Machine-learning estimates, not calculations

According to surrogate r2SCAN+rVV10, Im-3m Ta (110) deposited on I4/mmm Bi2O2Se (112) (remark: this method failed a lab check: work of separation) has a W_sep of 3.43 J/m^2.
At the surrogate r2SCAN+rVV10 level, C2/m TaSb2 (20-1) deposited on Pnma P2O5 (100) (remark: this method failed a lab check: work of separation) shows a W_sep of 0.14 J/m^2.
At the surrogate r2SCAN+rVV10 level, P63/mmc RhTe(10-10) on P-3m1 Ta2C(01-11) shows a W_sep of 2.16 J/m^2.
At the surrogate r2SCAN+rVV10 level, Pm-3m TbZn (110) deposited on Fd-3m Ge (111) (remark: this method failed a lab check: work of separation) shows a W_sep of 2.18 J/m^2.
At the surrogate r2SCAN+rVV10 level, Pm-3m FeCo (110) deposited on P63/mmc BaAgSb (11-20) (remark: this method failed a lab check: work of separation) shows a W_sep of 1.87 J/m^2.
At the surrogate r2SCAN+rVV10 level, Pnnm FeSe2(101) on Pm-3m KMnF3(100) shows a W_sep of 0.63 J/m^2.
According to surrogate r2SCAN+rVV10, I41/amd Sn (110) deposited on P-6m2 WC (10-10) has a W_sep of 2.18 J/m^2.
At the surrogate r2SCAN+rVV10 level, P21/m MoTe2 (001) deposited on P6/mmm YSi2 (11-20) shows a W_sep of 0.51 J/m^2.
At the surrogate r2SCAN+rVV10 level, C2/c LaNbO4(110) on P63mc AlN(0001)A shows a W_sep of 1.89 J/m^2.
At the surrogate r2SCAN+rVV10 level, W5Si3 (101) (W5Si3 structure) covered by AgMg (110) (remark: this method has passed no lab check, and failed one on pairs that react) shows a W_sep of 2.51 J/m^2.
According to surrogate r2SCAN+rVV10, Pm-3m MgAg (110) deposited on Pnma LaLuO3 (100) (remark: this method failed a lab check: work of separation) has a W_sep of 1.38 J/m^2.
At the surrogate r2SCAN+rVV10 level, R-3m Ba3Nb2O8 (0001) deposited on I41/a CaWO4 (001) shows a W_sep of 0.48 J/m^2.
At the surrogate r2SCAN+rVV10 level, P-31m Ta2N (10-10) deposited on Fd-3m YIr2 (110) shows a W_sep of 4.28 J/m^2.
At the surrogate r2SCAN+rVV10 level, Re-terminated ReB2 (0001) (rhenium diboride structure) covered by Hf (0001) (remark: this method has passed no lab check, and failed one on pairs that react) shows a W_sep of 5.08 J/m^2.
At the surrogate r2SCAN+rVV10 level, P42/mnm MoO2 (001) deposited on Fmmm Cs2P3 (001) (remark: this method failed a lab check: work of separation) shows a W_sep of 0.36 J/m^2.
According to surrogate r2SCAN+rVV10, P-4m2 AlGaAs2 (100) [zincblende (110)] deposited on Fd-3m Si (110) has a W_sep of 2.64 J/m^2.